Estimates from a network trained on simulations (not calculations):

When the TlInSe₂(211)/rhombohedral MoS₂(0001) interface is calculated with ML-r2SCAN+rVV10 (remark: this method failed a lab check), the W_sep is 0.26 J m⁻².
We ran ML-DFT (r2SCAN) on RuCr2Ge2 (space group I4/mmm) and found that its bulk modulus B_0 is 137 GPa.
We ran ML-DFT (r2SCAN) on tetragonal Rh₅PdGa₆Nb₆ (space group #127) and found that its predicted energy gap is 0.00 eV.
We ran ML-DFT (r2SCAN) on the Ti_Al defect in rhombohedral Al₂O₃ (aluminum(III) oxide) (space group #167) (remark: further charges may be stable) and found that its (0/+) defect level above the top of the valence band is 4.27 eV.
We ran ML-DFT (r2SCAN) on orthorhombic LaCuSbRu₃O₁₁ (space group #74) and found that its formation energy per atom is -1.61 eV atom⁻¹.
When orthorhombic Ga₁₂Mn₅ (space group #38) is calculated with ML-DFT (r2SCAN), the predicted energy gap is 0.00 eV.
We ran ML-DFT (r2SCAN) on the (100) facet of monoclinic InSeI (indium selenide iodide) (space group #14) and found that its ionization potential (IP) is 6.57 eV.
When the In–Au antisite pair in cubic InAu₃ (space group #221) (charge: 0) is calculated with ML-DFT (r2SCAN), the defect formation energy E_form of a closely spaced antisite pair is 0.43 eV.
We ran ML-r2SCAN+rVV10 on the PdBi₂/PdSe₂ monolayer contact and found that its unrelaxed W_sep is 0.44 J m⁻².
When GaAs/In0.25Ga0.75As0.4375P0.5625 on AlAs0.9375P0.0625(001) is calculated with ML-HSE06 + spin-orbit coupling (remark: this method failed a lab check), the VBO (GaAs − In₀.₂₅Ga₀.₇₅As₀.₄₃₇₅P₀.₅₆₂₅) is 0.22 eV.
When a (101̄7)-oriented rhombohedral RhAlO₃ surface (space group #148) is calculated with ML-r2SCAN+U, the E_surf is 1.94 J m⁻².
When a-As₃₀Ge₂₉S₂₄Se₁₇ is calculated with ML-r2SCAN+rVV10 (remark: a learned potential made the glass), the formation energy relative to the pure elements is -0.09 eV atom⁻¹.
We ran ML-r2SCAN+rVV10 with HSE06 band edges on a Ti₃Al(0001)/hexagonal Si₃N₄(101̄0) Schottky contact, coincidence cell 2 (remark: this method failed a lab check) and found that its n-type SBH is 2.97 eV.
When the AlGaN (Al fraction 0.25)–ZnO heterointerface, coherently strained to (101̄0)-oriented GaN is calculated with ML-HSE06 + spin-orbit coupling (remark: this method failed a lab check), the VBO (Al₀.₂₅Ga₀.₇₅N − ZnO) is -0.21 eV.
When the Li_Sn defect in tetragonal SnCa₂SrTe₄ (space group #123) (optimal growth conditions for forming the defect) is calculated with ML-r2SCAN with HSE06 band edges (remark: further charges may be stable), the formation energy with the Fermi level at midgap is -0.41 eV.
When the (210) surface of Mg2Hf4Zr (space group Cmmm) is calculated with ML-DFT (r2SCAN), the work function φ is 3.77 eV.